Rough figures, taken from calculations and perturbed at random.

We consider trigonal Sm₂O₂Se (011̄1)/orthorhombic MgSiN₂ (100) (remark: 4f levels left out), for which the approximate r²SCAN+rVV10 with HSE06 band edges barrier height for holes going from Sm₂O₂Se to MgSiN₂ is 1.54 eV.
At the approximate PBE0 level, the pairing energy (Sr_{Hf}⁰ + Ti_{Hf}⁰ → (Sr_{Hf}–Ti_{Hf})⁰, energy released on pairing) for the Ti–Sr complex (Ti_{Hf}–Sr_{Hf}) in monoclinic hafnium dioxide (P2₁/c) (remark: the host may rearrange around Sr_Hf–Ti_Hf(0); the host may rearrange around Sr_Hf(0)) is about 0.96 eV.
The approximate HSE06 hybrid DFT functional places the [0 0 1] migration barrier for Sb migration by the interstitial mechanism in Si3N4 (P63/m, β-phase, charge -1) at about 0.3 eV.
Result for the La–C complex (La_{Hf}–C_{O}) in ferroelectric orthorhombic hafnium dioxide, approximate HSE06 hybrid DFT level, (0/1-) level relative to the valence band maximum: 3.23 eV.
For an oxygen divacancy (V_{O}–V_{O}) in zircon-type hafnium(IV) silicate, we find the approximate PBE0 (0/2-) level relative to the valence band maximum to be 6.30 eV.
Our approximate r²SCAN+rVV10 with HSE06 band edges estimate of the p-type Schottky barrier for the hexagonal NbSi₂ (0001)/rhombohedral KNdS₂ (0001) interface (remark: this method failed a lab check: a barrier's change between two metals on one substrate; 4f levels left out) is about 0.08 eV.
Estimated ideal work of separation (W_sep) for cubic ScN (100) covered by tetragonal Ni₂B (101) (remark: this method failed a lab check: work of separation) (approximate r²SCAN+rVV10): 3.23 J/m2.
Based on approximate HSE06 hybrid DFT, the pairing energy (EF = Ev + Eg/2, energy released on pairing) for C on O's site next to Ge on Ga's site in β-Ga2O3 (C2/m) is estimated at about 0.0 eV.
For Sn solute in Ni at 400 K, the solute segregation energy at the strongest trapping site at the approximate r2SCAN meta-GGA level of theory is -0.91 eV.
For Mg in place of Al or Ga at the interface of AlN on GaN(0001) (2.85×10¹⁴ per cm²), we find the approximate r2SCAN meta-GGA dopant energy in bulk AlN relative to bulk GaN to be 0.1 eV.
The entry for the N–N complex (N_{O}–N_{O}) in zircon-type hafnium(IV) silicate records the approximate HSE06 hybrid DFT (2+/1+) level relative to the valence band maximum as about 2.56 eV.
We consider Pt diffusing interstitially in α-quartz germanium oxide (P3₁21, charge state 0), for which the approximate r2SCAN meta-GGA upper-bound estimate of the three-dimensional migration energy barrier is about 1.38 eV.
Using approximate r2SCAN meta-GGA, we find that the highest transition state energy for dopant hopping for C migration by the vacancy mechanism in HfO2 (Pca21, polar orthorhombic, on O's site, paired with a vacancy of O, charge 0) is about 0.93 eV.
Approximate r²SCAN with HSE06 band edges predicts the p-type Schottky barrier for the YB₂/ZnO (0001) interface (remark: this method failed its lab check) to be 3.11 eV.
Turning to the F–F complex (F_{O}–F_{O}) in sinoite (disilicon dinitride oxide), the approximate HSE06 hybrid DFT (2+/0) level relative to the valence band maximum amounts to about 3.49 eV.
